ML-r2SCAN with HSE06 band edges predicts that an indium atom occupying an arsenic lattice site in rhombohedral CaGa2As2 (space group R-3m, No. 166) (remark: further charges may be stable) has a (0/1+) defect level above the top of the valence band of 0.0 eV.

ML-HSE06 hybrid DFT gives a strontium atom occupying a cesium lattice site in tetragonal Cs2HgF4 (space group I4/mmm, No. 139) (remark: further charges may be stable) a (0/1+) defect level above the top of the valence band of 3.4 eV.

ML-HSE06 hybrid DFT predicts that a gold atom occupying a magnesium lattice site in tetragonal MgSiP2 (space group I-42d, No. 122) (remark: further charges may be stable) has a (0/1+) defect level above the top of the valence band of 0.3 eV.

ML-HSE06 hybrid DFT gives a cobalt atom occupying a cadmium lattice site in monoclinic Cu2CdGeSe2S2 (space group C2, No. 5) (remark: further charges may be stable) a (0/1+) defect level above the top of the valence band of 0.0 eV.

ML-r2SCAN with HSE06 band edges predicts that O vacancy in Te6O11Br2 (space group Cmcm) (remark: further charges may be stable) has a (0/1+) defect level above the top of the valence band of 1.9 eV.

ML-r2SCAN with HSE06 band edges gives a zirconium atom occupying a dysprosium lattice site in C-type Dy2O3 (remark: further charges may be stable; 4f levels left out) a (0/1+) defect level above the top of the valence band of 4.8 eV.

ML-r2SCAN with HSE06 band edges predicts that a chromium atom occupying a hafnium lattice site in tetragonal Hf3GeO8 (space group I-42m, No. 121) (remark: further charges may be stable) has a (0/1+) defect level above the top of the valence band of 1.7 eV.

ML-HSE06 hybrid DFT predicts that a zinc atom occupying an aluminum lattice site in cubic Ga3AlAs4 (space group P-43m, No. 215) (remark: further charges may be stable) has a (0/1+) defect level above the top of the valence band of 0.0 eV.

ML-r2SCAN with HSE06 band edges gives a vacancy on the oxygen sublattice in rhombohedral HgMg2O3 (space group R-3m, No. 166) (remark: further charges may be stable) a (0/1+) defect level above the top of the valence band of 1.6 eV.

ML-HSE06 hybrid DFT predicts that a cerium atom occupying a zinc lattice site in monoclinic AgZnPO4 (space group P21/c, No. 14) (remark: further charges may be stable) has a (0/1+) defect level above the top of the valence band of 3.2 eV.

ML-HSE06 hybrid DFT gives In on Cd's site in Ag2CdGeTe3Se (space group Cm) (remark: further charges may be stable) a (0/1+) defect level above the top of the valence band of 0.6 eV.

ML-r2SCAN with HSE06 band edges predicts that an iron atom occupying a copper lattice site in tetragonal Cu2CdGeSe4 (space group I-42m, No. 121) (remark: further charges may be stable) has a (0/1+) defect level above the top of the valence band of 0.8 eV.

ML-r2SCAN with HSE06 band edges gives Ni on V's site in Mg3V2O8 (space group R-3m) (remark: further charges may be stable) a (0/1+) defect level above the top of the valence band of 2.1 eV.

ML-HSE06 hybrid DFT predicts that a lanthanum atom occupying a strontium lattice site in triclinic SrY2Si2O7F2 (space group P-1, No. 2) (remark: further charges may be stable) has a (0/1+) defect level above the top of the valence band of 5.9 eV.

ML-r2SCAN with HSE06 band edges gives an oxygen atom occupying a nitrogen lattice site in monoclinic In3GaN4 (space group Cm, No. 8) (remark: further charges may be stable) a (0/1+) defect level above the top of the valence band of 1.0 eV.

ML-r2SCAN with HSE06 band edges predicts that vanadium on the gadolinium site in orthorhombic GdVO4 (space group Cmcm, No. 63) (remark: further charges may be stable) has a (0/1+) defect level above the top of the valence band of 2.7 eV.

ML-DD-RSH-CAM gives a calcium atom occupying an indium lattice site in hexagonal InSb (space group P63mc, No. 186) (remark: further charges may be stable) a (0/1+) defect level above the top of the valence band of 0.0 eV.

ML-HSE06 hybrid DFT predicts that In on Te's site in Y2Te3 (space group C2/m) (remark: further charges may be stable) has a (0/1+) defect level above the top of the valence band of 0.9 eV.

ML-r2SCAN+rVV10 with HSE06 band edges predicts that Nd on Sn's site in SnS (space group Pnma) (remark: further charges may be stable; 4f levels left out) has a (0/1+) defect level above the top of the valence band of 1.2 eV.

ML-HSE06 hybrid DFT gives a vacancy on the arsenic sublattice in monoclinic BeAs2 (space group P21/c, No. 14) (remark: further charges may be stable) a (0/1+) defect level above the top of the valence band of 0.3 eV.

ML-DD-RSH-CAM predicts that S on As's site in Ba3(BS3)As (space group P63/mmc) (remark: further charges may be stable) has a (0/1+) defect level above the top of the valence band of 2.1 eV.

ML-DD-RSH-CAM predicts that O vacancy in Nb3VO10 (space group C2/c) (remark: further charges may be stable) has a (0/1+) defect level above the top of the valence band of 4.2 eV.

ML-r2SCAN+rVV10 with HSE06 band edges gives interstitial Au in Zn2InTe4Au (space group P-4m2) (remark: further charges may be stable) a (0/1+) defect level above the top of the valence band of 1.0 eV.

ML-r2SCAN with HSE06 band edges gives the oxygen self-interstitial in cubic Sr3CdO4 (space group I-43m, No. 217) (remark: further charges may be stable) a (0/1+) defect level above the top of the valence band of 0.5 eV.